A neutral La-site vacancy in La2In2Si (space group Cmcm, orthorhombic) (under lanthanum-rich conditions) was studied in ML-DFT-r2SCAN, where its E_form equals 3.22 eV.

amorphous Sb42Sn36Se22 was studied in ML-r2SCAN+rVV10 (remark: a learned potential made the glass), where its modulus of elasticity in tension equals 33.6 GPa.

Within ML-RPBE, the (110) face of Ba4PtAu (space group F-43m, cubic) is found to have an O adsorption energy (RPBE) of -2.08 eV.

Within ML-DFT-r2SCAN, La2ZnAs4 (space group I-4m2, tetragonal) is found to have a K_0 of 71 GPa.

Within ML-r2SCAN+rVV10, Nb2SeS2 (space group Amm2) is found to have an enthalpy of formation of -1.23 eV/atom.

Within ML-DFT-r2SCAN, Zr2V2GeSi (space group P4mm, tetragonal) is found to have an estimated band gap of 0.00 eV.

The (010) face of TiGeO2 (space group Pmmn, orthorhombic) was studied in ML-DFT-r2SCAN, where its ΔE_H* (r2SCAN) equals -0.09 eV.

Within ML-DFT-r2SCAN, LiNbO3 (space group R3c, rhombohedral) is found to have an estimated band gap of 4.00 eV.

Within ML-DFT-r2SCAN, the (001) face of ScNiGe (space group Pnma, orthorhombic) is found to have a surface formation energy of 1.96 J/m^2.

Within ML-DFT-r2SCAN, Cu2SiTe3 (space group Pnma, orthorhombic) (temperature: 300) is found to have a mean κ_lat at 300 K with no phonon–isotope scattering (r2SCAN phonon BTE) of 1.74 W m-1 K-1.

Within ML-RPBE, the (110) face of AgInZnSeTe4 (space group I-4, tetragonal) is found to have a Cl adsorption energy (RPBE) of 0.01 eV.

Lu-site vanadium in BaLu2O4 (space group Pnma, orthorhombic) was studied in ML-r2SCAN with HSE06 band edges (remark: further charges may be stable), where its ε(+1/0) − E_v equals 2.57 eV.